Neural-network predictions for possibly hypothetical materials (not calculations)

[ML-r2SCAN+rVV10] InGaAsSBr (P-1): volume = 27 Å³/atom